Surrogate-model predictions (not calculations):

With ML-r²SCAN, we obtain for Ca2CoPd4Ge3 [No. 115] an estimated electronic band gap of 0.00 eV.
Calculations on Sb(0001) on Y2SiO5(−111) (X2 oxyorthosilicate type) with ML-r2SCAN+rVV10 with HSE06 band edges yield a Schottky barrier to the conduction band of 3.48 eV.